Properties predicted by machine learning for known or invented materials

Within ML-DFT-r2SCAN, AgMnSnSe4 (Imma) is found to have a vibrational free energy at 1000 K of -465 meV/atom.